Learned estimates of DFT results for real and hypothetical materials (not simulated directly):

- Sc2Fe3Cu (No. 194): ML-r2SCAN unscreened plasma energy of free electrons 3.09 eV